Estimated by a model fitted to DFT

We ran surrogate r²SCAN+rVV10 on hexagonal MgTe(10-10) covered by tetragonal Pa(101) (remark: this method failed a lab check: work of separation) and found that its work of separation W_sep is 1.21 J m⁻².